Estimated by a model fitted to DFT

| Crystal | Symmetry | System | Theory | Remark | Result |
|---|---|---|---|---|---|
| monoclinic ordered Hf₀.₅Zr₀.₅O₂ | Pc, #7 | Ga-for-Hf substitution paired with a Ba-for-Hf substitution, ordered arrangement of the alloy atoms | ML-HSE | shallow levels aren't counted | E(0/+) - E_VBM 0.62 eV |
| monoclinic hafnium oxide | P2₁/c, #14 | Na-for-Hf substitution paired with a C-for-Hf substitution | surrogate HSE | shallow levels aren't counted | E(+/2+) - E_VBM 0.47 eV |
| 4H-SiC | P63mc | F on C's site next to Ru on Si's site | estimated HSE | shallow levels aren't counted | E(0/+) - E_VBM 1.79 eV |
| cubic diamond (carbon) | - | interstitial Cr atom paired with Al on a lattice site | surrogate HSE | shallow levels aren't counted | E(-/0) - E_VBM 4.77 eV |
| low quartz (silica) | - | interstitial N atom paired with a Ge-for-Si substitution | ML-predicted HSE | shallow levels aren't counted | E(+/2+) - E_VBM 0.74 eV |
| cubic boron nitride | - | Ta-for-B substitution paired with a C-for-N substitution | ML-predicted HSE | shallow levels aren't counted | E(0/+) - E_VBM 4.36 eV |